Surrogate-model predictions

Crystal & Functional & Remark & Separation work [J/m²] \\
\hline
Tl (0001)/Gd₂BiO₂ (101) junction & ML-predicted r2SCAN+rVV10 & - & 0.72 \\
Nb₃Ge (111)/TaON (100) junction & ML-predicted r2SCAN+rVV10 & this method failed a lab check: work of separation & 2.19 \\
TiB (101)/Ba₂PCl (011̄2) junction & ML-predicted r2SCAN+rVV10 & this method failed a lab check: work of separation & 1.86 \\
I41/amd Sn(110) on P63/mmc Co(10-10) & ML-predicted r2SCAN+rVV10 & - & 2.83 \\
Pm-3m Pd3Sn(111) on P-3m1 Ba5Ta4O15(0001) & ML-predicted r2SCAN+rVV10 & this method failed a lab check: work of separation & 0.76 \\
Li (110)/tetragonal MoO₂ (100) junction & ML-predicted r2SCAN+rVV10 & - & 2.35 \\
CrB (111)/GaAs (111)A junction & ML-predicted r2SCAN+rVV10 & this method failed a lab check: work of separation & 1.48 \\
Fe₂B (101)/Hf₂S (101̄2) junction & ML-predicted r2SCAN+rVV10 & - & 3.82 \\